Calculated results with some random noise added

approximate HSE06 predicts that a V_Al vacancy beside gallium at an aluminum site in wurtzite AlN (space group P63mc) (remark: Ga_Al–v_Al can rearrange into a lower defect; v_Al can rearrange into a lower defect) has a binding energy (positive if they attract) (between neutral defects) of -0.19 eV. approximate HSE06 gives the Ge_C-Si_C pair in diamond (C) a binding energy (positive if they attract) (Ge_C(0) + Si_C(0) + h⁺ → Ge_C–Si_C(+1)) of -2.36 eV. approximate HSE06 gives Sr on Hf's site in polar orthorhombic HfO2 a transition level above valence band (0/-2) of 1.24 eV. approximate HSE06 gives the 1NN complex of interstitial Na with one Ge atom in place of a host Si atom in diamond cubic Si (space group Fd-3m) a binding energy in the neutral charge state of -0.03 eV. approximate HSE06 gives a V_O vacancy next to a H_i interstitial in θ-Al2O3 (remark: the atom fills the vacancy) a +3/+1 charge-state transition energy above the VBM of 1.19 eV. approximate HSE06 gives a complex of a V_Ga vacancy and a F_i interstitial in wurtzite GaN (space group P63mc) (remark: v_Ga–F_i can rearrange into a lower defect; F_i can rearrange into a lower defect) a fixed-charge binding energy (q = -2) of 0.94 eV. approximate HSE06 predicts that one Mg atom in place of a host Si atom paired with the Li interstitial at nearest-neighbour distance in α-quartz SiO2 (remark: the host may rearrange around Mg_Si–Li_i(+2); the host may rearrange around Mg_Si(+1); a lower state of Mg_Si(+1) may be missing) has a pair binding energy (Mg_Si(+1) + Li_i(+1) → Mg_Si–Li_i(+2)) of -0.08 eV. approximate HSE06 gives one Si atom in place of a host Ga atom with the Mg_Ga substitutional defect as its nearest neighbour in monoclinic Ga2O3 a defect-pair binding energy for Mg_Ga(-1) + Si_Ga(+1) → Mg_Ga–Si_Ga(0) of 0.61 eV. approximate HSE06 gives one La atom in place of a host Zr atom immediately neighbouring W on the Hf sublattice in Hf0.5Zr0.5O2 in hafnia's polar orthorhombic form, with Hf and Zr in alternate (001) planes a stabilization energy of the pair in La_Zr(-1) + W_Hf(0) → La_Zr–W_Hf(-1) of -0.19 eV. approximate HSE06 gives Si on C's site next to Ti on Si's site in 4H-SiC a binding energy for E_F pinned at the valence band's top of 1.22 eV. approximate HSE06 gives substitutional Hf on the Zr site as a nearest neighbour of the Al_Zr substitutional defect in monoclinic ZrO2 (space group P21/c) (remark: the host may rearrange around Al_Zr–Hf_Zr(+1); the host may rearrange around Al_Zr(+1)) a complex binding energy for total charge +1 of -0.01 eV. approximate HSE06 predicts that a nearest-neighbor pair of a H_i interstitial and Si on the Hf site in HfSiO4 (space group I41/amd) has a binding energy (positive if they attract) (Si_Hf(0) + H_i(-1) → Si_Hf–H_i(-1)) of 2.88 eV. approximate HSE06 gives Al in place of one Y atom next to a Ge atom occupying an Y site in cubic Y2O3 (space group Ia-3) (remark: some electrons of Al_Y–Ge_Y(-5) may be the host's own; Al_Y–Ge_Y(-5) may not be converged; some electrons of Ge_Y(-3) may be the host's own) a binding energy (positive if they attract) (Al_Y(-1) + Ge_Y(-3) + e⁻ → Al_Y–Ge_Y(-5)) of 0.16 eV. approximate HSE06 gives Sc on the Mg sublattice directly beside the N_O substitutional defect in MgO (space group Fm-3m) a transition level above valence band (+2/+1) of 0.7 eV. approximate r2SCAN gives mobile interstitial B in charge state +3 in ZnO (space group P63mc) (wurtzite) a migration energy (within the (0 0 1) plane) of 1.08 eV. approximate HSE06 predicts that the Ga_Sn-In_Sn pair in rutile SnO2 (space group P42/mnm) (remark: the host may rearrange around Ga_Sn–In_Sn(0)) has a E_B (neutral) of 0.69 eV. approximate HSE06 predicts that nitrogen on the oxygen site next to silicon at a scandium site in bixbyite Sc2O3 has a transition level above valence band (+3/+2) of 2.08 eV. approximate HSE06 gives diffusing Cr interstitials, q = +3 in BeO (space group P63mc) (wurtzite, unpaired electrons: 3) a migration enthalpy (within the (0 0 1) plane) of 2.21 eV. approximate HSE06 predicts that a nearest-neighbor pair of a missing B atom and As in place of one B atom in cubic BAs has a thermodynamic charge transition level (0/-1) from the valence band of 1.04 eV. approximate HSE06 predicts that the nearest-neighbour configuration of Zn at a site normally held by Ga and the In vacancy in InGaZnO4 (space group P2/m) (an ordered alloy) (remark: Zn_Ga–v_In(-4) can rearrange into a lower defect; Zn_Ga–v_In(-4) may not be converged; Zn_Ga–v_In can rearrange into a lower defect) has a binding energy (positive if they attract) (Zn_Ga(-1) + v_In(-3) → Zn_Ga–v_In(-4)) of -1.14 eV. approximate r2SCAN predicts that Ag hopping via vacancies in Ti (space group P63/mmc) (hcp, on Ti's site, paired with a vacancy of Ti) has a migration barrier (within the (0 0 1) plane) of 0.73 eV. approximate HSE06 predicts that the Si_B-V_N pair in h-BN (space group P63/mmc) has a binding energy (positive if they attract) (Si_B(-1) + v_N(-1) → Si_B–v_N(-2)) of 4.24 eV.